# Approximate values from a learned model for real and hypothetical materials

[ML-r2SCAN with HSE06 band edges] Cd3TeO2 in Cc, No. 9, antisite tellurium on the cadmium sublattice (remark: further charges may be stable): transition level above valence band (0/-1) = 0.98 eV